{"compound": "F-43m ZnTe(100) on I41/amd BaCu2O2(001)", "method": "ML-r2SCAN+rVV10 with HSE06 band edges", "valence offset (film less substrate) [eV]": 0.64}
{"compound": "cubic BaZrO3 (100) on zinc-blende BeTe (100)", "method": "ML-r2SCAN+rVV10 with HSE06 band edges", "valence offset (film less substrate) [eV]": -2.93}